Surrogate-model predictions

| Compound | Space group | System | Theory | Result |
|---|---|---|---|---|
| monoclinic HfO$_2$ | P2$_1$/c, no. 14 | nitrogen in an interstitial position neighboring a phosphorus substitutional on hafnium | ML-predicted HSE06 | binding energy (positive if they attract) (P_Hf(+1) + N_i(+3) → P_Hf–N_i(+4)) 1.4 eV |
| 4H-SiC | - | ruthenium substitutional on carbon neighboring an indium substitutional on silicon | ML-HSE06 | binding energy (positive if they attract) (In_Si(-1) + Ru_C(+1) → In_Si–Ru_C(0)) 1.12 eV |